Approximate values from a learned model for real and hypothetical materials.

formula	space group	functional	estimated Eg [eV]
AlFe2MnY4O12	P63/mmc	ML-r2SCAN	0.71